Calculated results with some random noise added

approximate HSE run on theta-Al2O3 (C2/m), F-for-O substitution next to an Al vacancy finished: E_bind for (F_O-V_Al)^0 formed from F_O^+ + V_Al^- (energy cost of separating the pair) = 0.71 eV